# Neural-network predictions

ML-r2SCAN run on triclinic AuLu₃Se₆ (space group P1̄) finished: highest longitudinal phonon frequency at gamma = 227 cm-1
ML-r2SCAN+rVV10 run on hexagonal LiSrAs (space group P6₃/mmc) finished: highest longitudinal phonon frequency at gamma = 426 cm-1
ML-r2SCAN run on Ca3IrO5 (space group C2/c) finished: highest longitudinal phonon frequency at gamma = 673 cm-1
ML-r2SCAN run on orthorhombic SrV₃O₇ (space group Pnma) finished: highest longitudinal phonon frequency at gamma = 1081 cm-1
ML-r2SCAN+U run on monoclinic Ce₅Ta₄Cr₂O₂₀ (space group C2) finished: highest longitudinal phonon frequency at gamma = 822 cm-1
ML-r2SCAN run on tetragonal SrIrRbO₂ (space group P4/mmm) finished: highest longitudinal phonon frequency at gamma = 721 cm-1
ML-r2SCAN+U run on rhombohedral NiSn(ScO₃)₂ (space group R3̄) finished: highest longitudinal phonon frequency at gamma = 696 cm-1
ML-r2SCAN+U run on trigonal Ba₂MnCoP₄O₁₄ (space group P3m1) finished: highest longitudinal phonon frequency at gamma = 1227 cm-1